{"compound": "Pb2GeO4 (lead orthogermanate)", "space_group": "#227", "system": "(111) slab, from the bulk band edges", "method": "ML-HSE06", "ionization energy [eV]": 5.0}
{"compound": "(110) ordered Cd0.5Zn0.5Se surface", "space_group": "#26", "system": "from the bulk band edges", "method": "ML-r²SCAN+rVV10", "ionization energy [eV]": 5.9}
{"compound": "(100) Na2FrF3 surface", "space_group": "#139", "system": "from the bulk band edges", "method": "ML-r2SCAN", "ionization energy [eV]": 6.0}
{"compound": "(10-1) Mg2Ca2P3 surface", "space_group": "#12", "system": "from the bulk band edges", "method": "ML-r2SCAN", "ionization energy [eV]": 3.6}
{"compound": "(20-1) Sc2O6S surface", "space_group": "#15", "system": "from the bulk band edges", "method": "ML-r2SCAN", "ionization energy [eV]": 7.8}
{"compound": "PdCrO4", "space_group": "C2/c", "system": "(001) surface, from the bulk band edges", "method": "ML-HSE06", "ionization energy [eV]": 7.8}
{"compound": "GaRuF6", "space_group": "R-3", "system": "(10-14) surface, from the bulk band edges", "method": "ML-HSE06", "ionization energy [eV]": 8.9}
{"compound": "(10-10) SnBeF6 surface", "space_group": "#190", "system": "from the bulk band edges", "method": "ML-HSE06", "ionization energy [eV]": 12.1}
{"compound": "(11-2) Zr2CuKF11 surface", "space_group": "#2", "system": "from the bulk band edges", "method": "ML-HSE06", "ionization energy [eV]": 9.5}
{"compound": "(001) AgCa2O3 surface", "space_group": "#12", "system": "from the bulk band edges", "method": "ML-r2SCAN", "ionization energy [eV]": 3.7}
{"compound": "(010) ReLa2NaO6 surface", "space_group": "#14", "system": "from the bulk band edges", "method": "ML-HSE06", "ionization energy [eV]": 4.2}
{"compound": "(010) ordered Mg0.4375Zn0.0625Hg0.5S surface", "space_group": "#2", "system": "from the bulk band edges", "method": "ML-HSE06", "ionization energy [eV]": 6.7}
{"compound": "(0001) LuCsSe2 surface", "space_group": "#166", "system": "from the bulk band edges", "method": "ML-r2SCAN", "ionization energy [eV]": 1.7}
{"compound": "(10-11) Ta2Ba2O7 surface", "space_group": "#155", "system": "from the bulk band edges", "method": "ML-HSE06", "ionization energy [eV]": 6.6}
{"compound": "NaCoO2 (sodium cobalt oxide)", "space_group": "#194", "system": "(10-11) slab, from the bulk band edges", "method": "ML-HSE06", "ionization energy [eV]": 5.0}
{"compound": "(001) ScCuS2 surface", "space_group": "#115", "system": "from the bulk band edges", "method": "ML-r2SCAN", "ionization energy [eV]": 5.7}
{"compound": "MgAl2SiP4", "space_group": "I-42m", "system": "(102) surface, from the bulk band edges", "method": "ML-HSE06", "ionization energy [eV]": 6.1}
{"compound": "AgPb4O4Cl", "space_group": "P4/n", "system": "(001) surface, from the bulk band edges", "method": "ML-HSE06", "ionization energy [eV]": 6.0}
{"compound": "(110) V2MgO5 surface", "space_group": "#63", "system": "from the bulk band edges", "method": "ML-r²SCAN+U", "ionization energy [eV]": 5.6}
{"compound": "(010) FeCaSi2O6 surface", "space_group": "#15", "system": "from the bulk band edges", "method": "ML-r²SCAN+U", "ionization energy [eV]": 5.2}
{"compound": "(001) TiGd2O5 surface", "space_group": "#63", "system": "from the bulk band edges", "method": "ML-HSE06", "ionization energy [eV]": 5.3}
{"compound": "(141) In3Mg2As3Te2 surface", "space_group": "#44", "system": "from the bulk band edges", "method": "ML-HSE06", "ionization energy [eV]": 5.5}
{"compound": "(010) C16H12N2O5Li surface", "space_group": "#15", "system": "from the bulk band edges", "method": "ML-r²SCAN+rVV10", "ionization energy [eV]": 5.6}
{"compound": "Ba6Y2Mo3S18", "space_group": "R-3m", "system": "(10-14) surface, from the bulk band edges", "method": "ML-r2SCAN", "ionization energy [eV]": 5.1}